Machine-learning estimates, not calculations

When Ga on Si's site next to vanadium (V, which isn't a vacancy) on Si's site in 4H-SiC (P63mc) is calculated with ML-predicted DFT-HSE06 (remark: shallow levels aren't counted), the (-2/-1) double acceptor level above the valence band is 2.56 eV.
We ran ML-HSE06 on the Sb-on-Hf substitution and In on the Zr sublattice side by side in HfZrO4 (Pc) (an ordered alloy) (remark: shallow levels aren't counted) and found that its ε(+1/0) above the valence band maximum is 0.5 eV.
When the nearest-neighbour pair of Cr at an interstitial site and the Fe interstitial in zinc-blende AlAs is calculated with ML-predicted HSE06 (remark: shallow levels aren't counted), the ε(+2/+1) above the valence band maximum is 0.7 eV.
We ran estimated HSE06 on a complex of one Cl atom in place of a host O atom and a single Mn atom replacing Zr at nearest-neighbour separation in monoclinic ZrO2 (P21/c) (remark: shallow levels aren't counted) and found that its (+2/+1) level measured from the valence band maximum is 0.79 eV.
We ran estimated DFT-HSE06 on a complex of interstitial Na and interstitial vanadium in alpha-quartz SiO2 (remark: shallow levels aren't counted) and found that its E(1+/0) - E_VBM is 5.23 eV.
When Hf on Al's site next to Sc on Al's site in alpha-Al2O3 (R-3c) is calculated with surrogate HSE06 (remark: shallow levels aren't counted), the +1/0 charge-state transition energy above the VBM is 6.34 eV.
We ran surrogate HSE06 on a nearest-neighbor pair of Mg substituting for Hf and Lu replacing a Hf atom in monoclinic HfO2 (P21/c) (remark: shallow levels aren't counted) and found that its ε(0/-1) referenced to the valence band edge is 0.94 eV.
When a complex of substitutional Sn on the Zn site and a single As atom replacing O at nearest-neighbour separation in wurtzite ZnO is calculated with ML-predicted HSE06 (remark: shallow levels aren't counted), the transition level above valence band (+2/+1) is 0.45 eV.